Surrogate-model predictions

formula  space group  case  method  remark  result
c-Si  -  K–O complex (K_i–O_i)  ML-estimated HSE06  -  binding energy (positive if they attract) (between neutral defects) 0.38 eV
quartz (SiO2)  P3221  Se–Li complex (Se_O–Li_i)  surrogate HSE06  -  binding energy (positive if they attract) (Se_O(+2) + Li_i(+1) → Se_O–Li_i(+3)) -1.56 eV
zinc-blende CdTe  F-43m  Zn on Cd's site next to interstitial Ni  estimated HSE06  shallow levels aren't counted  transition level above valence band (+2/+1) 0.34 eV
α-quartz GeO2  -  Al–Li complex (Al_Ge–Li_Ge)  ML-estimated HSE06  -  binding energy (positive if they attract) (Al_Ge(-1) + Li_Ge(0) → Al_Ge–Li_Ge(-1)) 1.15 eV
sapphire (Al2O3)  -  Mg–Li complex (Mg_Al–Li_i)  surrogate HSE06  -  binding energy (positive if they attract) (between neutral defects) 7.96 eV
monoclinic HfO2  -  Br–N complex (Br_O–N_O)  ML-predicted HSE06  -  binding energy (positive if they attract) (Br_O(+1) + N_O(+2) → Br_O–N_O(+3)) 0.32 eV
3C-SiC  F-43m  Cl–Ni complex (Cl_C–Ni_i)  ML-estimated HSE06  shallow levels aren't counted  transition level above valence band (+2/+1) 1.57 eV
monoclinic ZrO2  P21/c  Y on Zr's site next to interstitial O  ML-estimated HSE06  shallow levels aren't counted  transition level above valence band (+1/-1) 1.24 eV
B4 ZnO  -  F–Li complex (F_i–Li_i)  surrogate HSE06  -  binding energy (positive if they attract) (F_i(-1) + Li_i(+1) → F_i–Li_i(0)) 0.84 eV
wurtzite AlN  -  Ba–Mg complex (Ba_Al–Mg_Al)  ML-predicted HSE06  -  binding energy (positive if they attract) (between neutral defects) 1.15 eV
orthorhombic YF3  -  Ca_i migration, charge state +2  surrogate r2SCAN  -  migration barrier 1.6 eV
diamond-cubic Ge  -  Bi–Mn complex (Bi_Ge–Mn_Ge)  ML-predicted HSE06  shallow levels aren't counted  transition level above valence band (+1/0) 0.25 eV
rutile SnO2  -  Cr_i migration, charge state +2  ML-r2SCAN  -  migration barrier 0.83 eV
zinc blende ZnS  -  Ge_i migration, charge state +4  ML-predicted HSE06  -  migration barrier 1.89 eV
cuprite Cu2O  -  Ag_i migration, charge state +1  ML-estimated r2SCAN  -  migration barrier 0.29 eV
zinc blende InP  -  Ti–Co complex (Ti_In–Co_i)  ML-HSE06  -  binding energy (positive if they attract) (between neutral defects) 0.22 eV
orthorhombic Si2N2O  -  S_i migration, charge state +2  ML-r2SCAN  -  migration barrier 0.94 eV
rutile TiO2  P42/mnm  Mg–Cu complex (Mg_Ti–Cu_i)  estimated HSE06  -  binding energy (positive if they attract) (between neutral defects) 4.56 eV
bixbyite Sc2O3  -  K–K complex (K_i–K_i)  ML-HSE06  shallow levels aren't counted  transition level above valence band (+2/0) 5.16 eV
β-Ga2O3  C2/m  Fe on Ga's site next to Ti on Ga's site  estimated HSE06  -  binding energy (positive if they attract) (Fe_Ga(+1) + Ti_Ga(+1) → Fe_Ga–Ti_Ga(+2)) -0.23 eV
bulk 2H-WS2  -  Ta_i migration, charge state +3  surrogate r2SCAN  -  migration barrier 1.57 eV
h-BN  P63/mmc  Hf–O complex (Hf_B–O_N)  surrogate HSE06  shallow levels aren't counted  transition level above valence band (0/-1) 5.28 eV
HfSiO4  I41/amd  Mg on Si's site next to Ti on Hf's site  surrogate HSE06  shallow levels aren't counted  transition level above valence band (-2/-3) 4.86 eV
A-La2O3  -  Si–H complex (Si_O–H_i)  surrogate HSE06  -  binding energy (positive if they attract) (Si_O(+6) + H_i(+1) → Si_O–H_i(+7)) -0.62 eV